A fitted model's guesses for known or invented materials (not simulated directly).

1. ZnCrC2 (space group Pna21), at 300 K: ML-r²SCAN κL 24.6 W m-1 K-1